Surrogate-model predictions

## 2H-MoS2 (space group P6_3/mmc, No. 194), N–H defect pair (N(i)–H(i))
surrogate HSE06 results
association energy (energy released on pairing) for EF at the CBM: 1.56 eV

## polar orthorhombic HfO2 (space group Pca2_1, No. 29), migration of the vanadium interstitial, 3+ charge state
ML-estimated HSE06 results
migration barrier: 2.55 eV

## ordered Hf0.5Zr0.5O2 (space group Pc, No. 7), Ta–Ge defect pair (Ta(Hf)–Ge(Hf)), alloy in an ordered configuration
surrogate HSE06 results
association energy (energy released on pairing) for Ge(Hf)^{2-} + Ta(Hf)^{+} -> (Ge(Hf)–Ta(Hf))^{-}: 0.46 eV

## zinc-blende SiGe (space group F-43m), Si on Ge's site next to vanadium (V, which isn't a vacancy) on Ge's site, an ordered alloy
surrogate HSE06 results
remark: shallow levels aren't counted
transition level (-/+) above Ev: 0.48 eV